# Output of a DFT surrogate for known or invented materials (not calculations)

With ML-r²SCAN, we obtain for Pd7Cu21Al3Hf4Sr28 [P3m1, #156] an Im ε_inter at ħω = 3 eV of 5.51.
With ML-r²SCAN, we obtain for LiV2Sb3 [P-4m2, #115] a slope of ln(magnetic moment) vs. ln(volume) of 2.75.